## Ac2YAtO4 (space group P4/mmm, no. 123)
ML-r2SCANh results
E_f: -3.43 eV atom⁻¹

## FrKMg2Br2F4 (space group Pmmm, no. 47)
ML-r2SCAN+rVV10 results
E_f: -3.01 eV atom⁻¹

## TaMn2Co2 (space group I4/mmm)
ML-r2SCAN results
E_f: -0.08 eV atom⁻¹

## TmRh4Ge2 (space group Pnma, no. 62)
ML-r2SCAN results
E_f: -0.81 eV atom⁻¹

## LiMgCdInTe4 (space group I-4, no. 82)
ML-HSE06 results
E_f: -0.78 eV atom⁻¹

## Ca3Au4In2Ni2 (space group P-3m1, no. 164)
ML-r2SCAN results
E_f: -0.51 eV atom⁻¹

## CoNiRhZn (space group F-43m, no. 216)
ML-r2SCAN results
E_f: -0.14 eV atom⁻¹

## BeAl2TaO6 (space group P21/c)
ML-r2SCAN+U results
E_f: -3.09 eV atom⁻¹